Estimates for ideal, clean interfaces

We ran ML-r2SCAN+rVV10 on BaAg2(112) deposited on V2B3(111) and found that its separation work is 2.07 J/m2.

We ran ML-r2SCAN+rVV10 on Ti5Te4(110) deposited on SrGa4(103) and found that its separation work is 0.92 J/m2.

We ran ML-r2SCAN+rVV10 on FeNi3(100) deposited on FePt(001) and found that its separation work is 5.1 J/m2.

When TiAl3(112) deposited on trigonal SiO2(10-10) is calculated with ML-r2SCAN+rVV10 (remark: this method failed a lab check: work of separation), the separation work is 2.89 J/m2.

We ran ML-r2SCAN+rVV10 on ScB12(110) deposited on PrCd(110) and found that its separation work is 3.23 J/m2.

When R-3c LaCuO3(01-12) on Pnma CaTiO3(100) is calculated with ML-r2SCAN+rVV10 (remark: this method failed a lab check: work of separation), the separation work is 1.28 J/m2.

We ran ML-r2SCAN+rVV10 on LaRh2(111) deposited on Pd(100) and found that its separation work is 3.48 J/m2.

When PbTe(100) deposited on AgYTe2(001) is calculated with ML-r2SCAN+rVV10, the separation work is 0.4 J/m2.

We ran ML-r2SCAN+rVV10 on the Co(0001)/SnO2-terminated BaSnO3(001) (cubic perovskite structure) interface (remark: this method failed a lab check: a work of adhesion's change between two substrates) and found that its ideal work of separation (W_sep) is 1.96 J/m2.

When RuGe(100) deposited on Sr4As2O(001) is calculated with ML-r2SCAN+rVV10, the separation work is 2.04 J/m2.

When InAs(110) deposited on Sr2SnS4(100) is calculated with ML-r2SCAN+rVV10, the separation work is 0.53 J/m2.

We ran ML-r2SCAN+rVV10 on CuCrO2(1-102) deposited on CsCuO(010) and found that its separation work is 0.63 J/m2.

When I4/mmm NbPd3(001) on R-3m Ti8C5(01-12) is calculated with ML-r2SCAN+rVV10, the separation work is 3.8 J/m2.

We ran ML-r2SCAN+rVV10 on Ho(0001) deposited on KCl(100) (remark: this method failed a lab check: work of separation) and found that its separation work is 0.39 J/m2.

When Li(110) on TiC(110) (rock salt structure) is calculated with ML-r2SCAN+rVV10 (remark: this method has passed no lab check, and failed one on pairs that react), the ideal work of separation (W_sep) is 2.57 J/m2.

We ran ML-r2SCAN+rVV10 on Zr2Si(101) deposited on Ir(100) and found that its separation work is 5.58 J/m2.

When MnF2(100) deposited on Ba2OTe(001) is calculated with ML-r2SCAN+rVV10, the separation work is 0.55 J/m2.

When SiTe2(01-11) deposited on MgAu(100) is calculated with ML-r2SCAN+rVV10, the separation work is 1.4 J/m2.

When Fddd TiGe2(010) on P-6m2 WC(11-20) is calculated with ML-r2SCAN+rVV10, the separation work is 3.54 J/m2.

When In(001) deposited on SrN2O6(100) is calculated with ML-r2SCAN+rVV10 (remark: this method failed a lab check: work of separation), the separation work is 0.31 J/m2.

When PaAs(100) deposited on Y3Ge5(001) is calculated with ML-r2SCAN+rVV10, the separation work is 1.55 J/m2.

When CoSn(20-21) deposited on CuInS2(101) is calculated with ML-r2SCAN+rVV10 (remark: this method failed a lab check: work of separation), the separation work is 1.31 J/m2.

We ran ML-r2SCAN+rVV10 on ThN(100) deposited on ThRh3(100) and found that its separation work is 3.86 J/m2.

When CuCrO2(1-102) deposited on ZrSiO4(110) is calculated with ML-r2SCAN+rVV10, the separation work is 1.11 J/m2.

We ran ML-r2SCAN+rVV10 on ScRh3(100) deposited on Au(111) and found that its separation work is 3.27 J/m2.

We ran ML-r2SCAN+rVV10 on Pm-3m TbMg(111) on Fm-3m Li2O(111) (remark: this method failed a lab check: work of separation) and found that its separation work is 0.84 J/m2.

When Fd-3m MgCu2(111) on P-3m1 MgBe2N2(0001) is calculated with ML-r2SCAN+rVV10 (remark: this method failed a lab check: work of separation), the separation work is 1.44 J/m2.

We ran ML-r2SCAN+rVV10 on NiAl(110) deposited on ThS2(011) (remark: this method failed a lab check: work of separation) and found that its separation work is 1.31 J/m2.

We ran ML-r2SCAN+rVV10 on P-62m TaN(10-10) on P-3m1 Nd2O3(0001) (remark: this method failed a lab check: work of separation) and found that its separation work is 2.4 J/m2.

When Mo5Si3(110) deposited on SnTe(100) is calculated with ML-r2SCAN+rVV10 (remark: this method failed a lab check: work of separation), the separation work is 2.15 J/m2.

When W2B(211) deposited on AgAlO2(10-10) is calculated with ML-r2SCAN+rVV10 (remark: this method failed a lab check: work of separation), the separation work is 2.24 J/m2.

We ran ML-r2SCAN+rVV10 on CuAu(001) deposited on Ca3SnO(110) (remark: this method failed a lab check: work of separation) and found that its separation work is 2.22 J/m2.